SrCa2As2 in P1, triclinic (at T = 300 K) was studied in ML-r2SCAN+rVV10, where its percent of lattice heat conduction due to interband phonon tunneling equals 8.9.
Rb2LiVO4 in Fddd (at 300 K) was studied in ML-r2SCAN+rVV10, where its percent of lattice heat conduction due to interband phonon tunneling equals 34.5.
Within ML-DFT (r2SCAN), NaSr2NH2 in Pnma, orthorhombic (at T = 300 K) is found to have a percent of lattice heat conduction due to interband phonon tunneling of 8.6.
Ba4AgCuO6 in Cmcm (at 300 K) was studied in ML-DFT (r2SCAN), where its percent of lattice heat conduction due to interband phonon tunneling equals 7.5.
BaCeSO6 in P-31c, trigonal (at T = 300 K) was studied in ML-DFT (r2SCAN), where its percent of lattice heat conduction due to interband phonon tunneling equals 10.9.
Within ML-DFT (r2SCAN), LiNi2NCl2 in P-1, triclinic (at T = 300 K) is found to have a percent of lattice heat conduction due to interband phonon tunneling of 5.9.
Within ML-DFT (r2SCAN), Mg2ZnO3 in Pmmn, orthorhombic (at T = 300 K) is found to have a percent of lattice heat conduction due to interband phonon tunneling of 3.6.
Within ML-DFT (r2SCAN), BiSiSbO6 in P-31c (at 300 K) is found to have a percent of lattice heat conduction due to interband phonon tunneling of 5.4.
CuCrGeTe4 in Cmcm (at 300 K) was studied in ML-r2SCAN+rVV10, where its percent of lattice heat conduction due to interband phonon tunneling equals 1.6.
BaCu2S2 in I4_1/amd, tetragonal (at T = 300 K) was studied in ML-r2SCAN+rVV10, where its percent of lattice heat conduction due to interband phonon tunneling equals 7.7.
Ba2Zr3Se8 in C2/m (at 300 K) was studied in ML-r2SCAN+rVV10, where its percent of lattice heat conduction due to interband phonon tunneling equals 11.8.
Within ML-DFT (r2SCAN), SrNd2O4 in Pnma, orthorhombic (at T = 300 K) is found to have a percent of lattice heat conduction due to interband phonon tunneling of 21.9.
RbScW2O8 in C2/c (at 300 K) was studied in ML-DFT (r2SCAN), where its percent of lattice heat conduction due to interband phonon tunneling equals 11.4.
Within ML-DFT (r2SCAN), SrGe7P12 in R-3, rhombohedral (at T = 300 K) is found to have a percent of lattice heat conduction due to interband phonon tunneling of 24.7.
CoBi2GeO6 in R3 (at 300 K) was studied in ML-r2SCAN+U, where its percent of lattice heat conduction due to interband phonon tunneling equals 14.4.
Within ML-DFT (r2SCAN), La3GaO6 in Cmc2_1, orthorhombic (at T = 300 K) is found to have a percent of lattice heat conduction due to interband phonon tunneling of 11.1.
Within ML-r2SCAN+U, Sn2CrPO6 in Fm-3m (at 300 K) is found to have a percent of lattice heat conduction due to interband phonon tunneling of 20.3.
HfFeIrAl in F-43m (at 300 K) was studied in ML-DFT (r2SCAN), where its percent of lattice heat conduction due to interband phonon tunneling equals 0.3.
strontium orthoplumbate in Pbam, orthorhombic (at T = 300 K) was studied in ML-DFT (r2SCAN), where its percent of lattice heat conduction due to interband phonon tunneling equals 4.5.
Zn3Al2S6 in R3 (at 300 K) was studied in ML-DFT (r2SCAN), where its percent of lattice heat conduction due to interband phonon tunneling equals 1.0.
Within ML-DFT (r2SCAN), NdSeF in P4/nmm (at 300 K) is found to have a percent of lattice heat conduction due to interband phonon tunneling of 3.4.
Within ML-r2SCAN+U, magnesium cobaltite in P2_1/m, monoclinic (at T = 300 K) is found to have a percent of lattice heat conduction due to interband phonon tunneling of 2.6.
Within ML-r2SCAN+rVV10, K7Te10 in R32, rhombohedral (at T = 300 K) is found to have a percent of lattice heat conduction due to interband phonon tunneling of 34.9.
6H-perovskite Ba3NiRu2O9 (at T = 300 K) was studied in ML-r2SCAN+U, where its percent of lattice heat conduction due to interband phonon tunneling equals 8.8.
Within ML-r2SCAN+rVV10, GeI2 in P-3m1 (at 300 K) is found to have a percent of lattice heat conduction due to interband phonon tunneling of 9.5.
orthorhombic erbium pentaphosphate (at T = 300 K) was studied in ML-DFT (r2SCAN), where its percent of lattice heat conduction due to interband phonon tunneling equals 24.4.
Within ML-DFT (r2SCAN), BaSbTaO6 in P-4n2 (at 300 K) is found to have a percent of lattice heat conduction due to interband phonon tunneling of 7.5.
Cs2BiWO8 in P-1 (at 300 K) was studied in ML-DFT (r2SCAN), where its percent of lattice heat conduction due to interband phonon tunneling equals 26.8.
Sm10ThPdS20 in P1, triclinic (at T = 300 K) was studied in ML-DFT (r2SCAN), where its percent of lattice heat conduction due to interband phonon tunneling equals 13.5.
Within ML-r2SCAN+rVV10, Zn3MnSe4 in I-42m, tetragonal (at T = 300 K) is found to have a percent of lattice heat conduction due to interband phonon tunneling of 1.4.
Within ML-r2SCAN+rVV10, SiSbP in P21 (at 300 K) is found to have a percent of lattice heat conduction due to interband phonon tunneling of 0.0.
Sn7SiO8(SO4)8 in P-1, triclinic (at T = 300 K) was studied in ML-DFT (r2SCAN), where its percent of lattice heat conduction due to interband phonon tunneling equals 42.2.